Surrogate-model predictions

Carbon-vacancy-assisted migration of carbon-site molybdenum in carbon [Fd-3m, No. 227] (diamond-cubic, doubly negative) was studied in surrogate r²SCAN, where its migration barrier equals 8.05 eV. A silver atom occupying a gallium lattice site next to a scandium atom occupying a gallium lattice site in β-gallium oxide [C2/m, No. 12] was studied in surrogate HSE06, where its binding energy for (Ag_Ga–Sc_Ga)⁻ from Ag_Ga⁻ + Sc_Ga⁰ (energy cost of separating the pair) equals 0.09 eV. Within ML-estimated r²SCAN, tellurium-vacancy-assisted migration of tellurium-site oxygen in zinc telluride [F-43m, No. 216] (zinc-blende, net charge 0) is found to have a migration barrier of 1.94 eV. An iron atom occupying a zirconium lattice site next to a strontium atom occupying a hafnium lattice site in HZO [Pc, No. 7] (long-range-ordered alloy) was studied in surrogate HSE06, where its binding energy for EF at midgap (energy cost of separating the pair) equals -0.06 eV. Within estimated HSE06, interstitial C next to interstitial Cu in monoclinic HfO2 [P21/c] (remark: shallow levels aren't counted) is found to have a (3+/+) charge transition level above the VBM of 2.68 eV. Zn on Zr's site next to interstitial N in monoclinic ZrO2 [P21/c] was studied in ML-estimated HSE06 (remark: shallow levels aren't counted), where its (−/3−) charge transition level above the VBM equals 3.2 eV. Within ML-predicted HSE06, a carbon-on-silicon antisite next to an indium atom occupying a silicon lattice site in 4H-silicon carbide is found to have a binding energy for (C_Si–In_Si)⁻ from C_Si⁰ + In_Si⁻ (energy cost of separating the pair) of 0.2 eV. Within ML-predicted HSE06, Be on In's site next to interstitial N in bixbyite In2O3 [Ia-3] is found to have a binding energy for (Be_In–N_i)⁺ from Be_In⁻ + N_i²⁺ (energy cost of separating the pair) of 2.26 eV. Within ML-HSE06, an oxygen atom occupying a nitrogen lattice site next to oxygen at an interstitial site in wurtzite aluminum nitride (remark: shallow levels aren't counted) is found to have a (+/−) charge transition level above the VBM of 2.04 eV. Within ML-predicted HSE06, a titanium atom occupying a boron lattice site next to a nitrogen-site vacancy in h-boron nitride is found to have a binding energy for (Ti_B–V_N)⁺ from Ti_B⁰ + V_N⁺ (energy cost of separating the pair) of 2.92 eV. Within surrogate HSE06, a lithium atom occupying a gallium lattice site next to potassium at an interstitial site in α-gallium nitride is found to have a binding energy for (Li_Ga–K_i)⁻ from Li_Ga²⁻ + K_i⁺ (energy cost of separating the pair) of 1.71 eV. Within ML-estimated HSE06, scandium-vacancy-assisted migration of scandium-site yttrium in scandium oxide [Ia-3, No. 206] (bixbyite, triply negative) is found to have a migration barrier of 2.82 eV. Within estimated r²SCAN, S migration by the vacancy mechanism in ZrSiO4 [I41/amd] (zircon-type, on O's site, paired with a vacancy of O, charge +2) is found to have a migration barrier of 2.45 eV. Migration of the copper interstitial in lithium tantalate [R3c, No. 161] (rhombohedral, net charge 0) was studied in surrogate HSE06, where its migration barrier equals 0.72 eV. As on O's site next to Zr on Mg's site in MgO [Fm-3m] was studied in estimated HSE06 (remark: shallow levels aren't counted), where its (3+/2+) charge transition level above the VBM equals 1.19 eV. Within estimated HSE06, a cadmium atom occupying an aluminum lattice site next to an oxygen-site vacancy in rhombohedral perovskite lanthanum aluminate is found to have a binding energy for (Cd_Al–V_O)⁻ from Cd_Al⁻ + V_O⁰ (energy cost of separating the pair) of 0.99 eV. Within estimated r²SCAN, titanium-vacancy-assisted migration of titanium-site fluorine in titanium carbide [Fm-3m, No. 225] (rock-salt) is found to have a migration barrier of 5.17 eV. Within ML-predicted HSE06, a hafnium atom occupying an aluminum lattice site next to a rhenium atom occupying an aluminum lattice site in theta-alumina is found to have a binding energy for (Hf_Al–Re_Al)⁻ from Hf_Al⁰ + Re_Al⁻ (energy cost of separating the pair) of 1.09 eV. A lutetium atom occupying a tungsten lattice site next to sodium at an interstitial site in 2H-tungsten disulfide was studied in ML-estimated HSE06, where its binding energy for neutral defects (energy cost of separating the pair) equals 1.97 eV. Within surrogate HSE06, interstitial K next to interstitial O in diamond-cubic Ge [Fd-3m] is found to have a binding energy for neutral defects (energy cost of separating the pair) of 0.39 eV. Within surrogate HSE06, a beryllium atom occupying a molybdenum lattice site next to a sulfur-site vacancy in 2H-molybdenum disulfide [P6_3/mmc, No. 194] is found to have a binding energy for (Be_Mo–V_S)²⁻ from Be_Mo²⁻ + V_S⁰ (energy cost of separating the pair) of 0.91 eV. Within estimated HSE06, Sb on Sn's site next to interstitial Mn in rutile SnO2 [P42/mnm] (remark: shallow levels aren't counted) is found to have a (2+/+) charge transition level above the VBM of 2.3 eV. Within estimated HSE06, In on Ti's site next to Se on O's site in rutile TiO2 [P42/mnm] (remark: shallow levels aren't counted) is found to have a (3+/+) charge transition level below the CBM of 2.5 eV. A nitrogen atom occupying an oxygen lattice site next to a tin atom occupying an yttrium lattice site in C-type yttrium oxide was studied in ML-estimated HSE06, where its binding energy for (N_O–Sn_Y)⁰ from N_O⁻ + Sn_Y⁺ (energy cost of separating the pair) equals 1.15 eV.